Surrogate-model predictions

estimated HSE06 hybrid DFT run on bixbyite In2O3 (No. 206), carbon–scandium complex (C_O–Sc_In) finished: E_bind (positive means attraction) for Fermi level at the host's own trapped hole's level = 0.23 eV
surrogate HSE06 hybrid DFT run on monoclinic HfO2 (No. 14), lithium–hydrogen complex (Li_Hf–H_i) finished: E_bind (positive means attraction) for (Li_Hf-H_i)[4-] from Li_Hf[3-] + H_i[-] = -0.28 eV
estimated HSE06 hybrid DFT run on cuprite Cu2O, beryllium–molybdenum complex (Be_Cu–Mo_Cu) finished: E_bind (positive means attraction) for (Be_Cu-Mo_Cu)[0] from Be_Cu[0] + Mo_Cu[0] = 0.4 eV
ML-predicted HSE06 hybrid DFT run on 2H-WS2, nitrogen–zirconium complex (N_S–Zr_W) finished: E_bind (positive means attraction) for (N_S-Zr_W)[3-] from N_S[-] + Zr_W[2-] = -0.94 eV